Formula; Theory; Remark; Energy of formation [eV per atom]
amorphous Sn49Hf24In18Ga9 oxide; ML-r2SCAN+rVV10; a learned potential made the glass; -2.3
amorphous In–Te–Se (58 at.% In, 13 at.% Te and 29 at.% Se); ML-r2SCAN+rVV10; a learned potential made the glass; -0.3
amorphous Sn36Hf32Ga21Al11 oxide; ML-r2SCAN+rVV10; a learned potential made the glass; -2.6
amorphous GeNbTiOx (Ge:Nb:Ti = 63:33:4); ML-r2SCAN+rVV10; a learned potential made the glass; -2.2
amorphous Si78N18B4 at 2.596 g/cm³; ML-r2SCAN+rVV10; a learned potential made the glass; -0.1
amorphous TaWAlOx (Ta:W:Al = 69:26:5); ML-r2SCAN+rVV10; a learned potential made the glass; -2.8
amorphous TiTaSiPbOx (Ti:Ta:Si:Pb = 48:26:14:12); ML-r2SCAN+rVV10; a learned potential made the glass; -3.0
amorphous Si0.714N0.286:H (44 at.% H, density 2.305 g/cm³); ML-r2SCAN+rVV10; a learned potential made the glass; -0.2